Surrogate-model predictions

NiSi2 in Fm-3m, F interstitial, fluorite-type by ML-r2SCAN => activation energy for migration 0.69 eV
ZnSe in F-43m, mobile interstitial C [0], zinc-blende by surrogate r2SCAN => migration barrier 1.03 eV